A fitted model's guesses for real and hypothetical materials (not calculations)

When Sn4Cu3 (C2/m) is calculated with ML-r2SCAN, the bulk modulus B0 is 80 GPa.
We ran ML-HSE06 on the (2-1-12) surface of Tl2Rh2SnS6 (P-31m) (from the bulk band edges) and found that its ionization energy is 5.6 eV.
We ran ML-HSEsol on Zn3MgTe4 (I-42m) and found that its predicted bandgap is 2.4 eV.
When TiAl(101) on LiF(110) (rock salt structure) is calculated with ML-r²SCAN+rVV10 (remark: this method failed a lab check), the work of separation W_sep is 0.7 J/m^2.
When GaSc6Lu2N9 (R-3) is calculated with ML-HSE06, the modulus of rigidity is 153 GPa.
We ran ML-r2SCAN on orthorhombic perovskite samarium scandate (1 2 1) (remark: 4f levels left out) and found that its ionization energy is 6.3 eV.
We ran ML-HSE06 with spin–orbit coupling on the In0.125Al0.875As0.25Sb0.75/InGaSb (In fraction 0.25) interface grown on AlSb(001) (remark: this method failed a lab check) and found that its barrier height for electrons going from the first layer to the second layer is -0.5 eV.
We ran ML-r²SCAN+rVV10 on C5H12AlP (P21/c) and found that its effective hole mass is 6 mₑ.
When a PbRe electrode on a-HfO2 is calculated with ML-r2SCAN (remark: a learned potential made the glass), the unrelaxed work of separation is 0.2 J/m^2.
When Zr2Si (I4/mcm) is calculated with ML-r2SCAN, the plasma frequency is 3.6 eV.
We ran ML-r²SCAN+rVV10 on P28S5 (Pc) and found that its modulus of rigidity is 16 GPa.
When C12H18N4 (P21/c) is calculated with ML-HSE06, the predicted bandgap is 4.0 eV.
When amorphous As45Ta43Y12 oxynitride with 25% N is calculated with ML-r2SCAN (remark: a learned potential made the glass), the formation energy is -2.1 eV atom⁻¹.
We ran ML-HSE06 on Se on Zn's site in ZnSnSe3 (I-42d) (remark: further charges may be stable) and found that its transition level ε(0/-1) measured from the VBM is 1.4 eV.
We ran ML-r2SCAN on amorphous tantalum aluminum yttrium oxide (Ta0.45Al0.38Y0.17O1.95) (remark: a learned potential made the glass) and found that its predicted Eg (with band tails) is 3.9 eV.
We ran ML-r2SCAN on a La3Mo electrode on a-ZrO2 (remark: a learned potential made the glass) and found that its unrelaxed work of separation is 3.6 J/m^2.
When Al2CaSiN4 (P3121) is calculated with ML-r2SCAN, the ε_elec from r2SCAN is 4.5.
When amorphous SiO2/HfO2 with an oxide layer of 50% Lu and 50% V is calculated with ML-r2SCAN (remark: a learned potential made the glass; this method failed a lab check; the HfO2 is largely crystalline), the ΔVth is -0.12 V.
We ran ML-r²SCAN+rVV10 with HSE06 band edges on the Co2Si(001)/B6O(0001) interface, fit 2 (remark: this method failed a lab check) and found that its n-SBH is 0.4 eV.
We ran ML-HSE06 on elpasolite LaNaCs2I6 and found that its predicted bandgap is 4.3 eV.
When the amorphous SiO2/HfO2 interface modified by an oxide layer of 75 at.% Ti and 25 at.% La on a cation basis is calculated with ML-r2SCAN (remark: a learned potential made the glass; this method failed a lab check; the HfO2 is largely crystalline), the ΔVth is -0.22 V.
We ran ML-HSE06 with spin–orbit coupling on the InAlN (In fraction 0.0625)/InGaN (In fraction 0.25) interface grown on In0.045Ga0.955N(0001) (remark: this method failed a lab check) and found that its barrier height for holes going from the first layer to the second layer is -0.7 eV.
We ran ML-HSE06 on NbZnNaO4 (1 1 0) (P4322) (from the bulk band edges) and found that its ionization energy is 7.0 eV.
We ran ML-r²SCAN+rVV10 on amorphous Sb39Se53Te8 (remark: a learned potential made the glass) and found that its Young's modulus E is 19 GPa.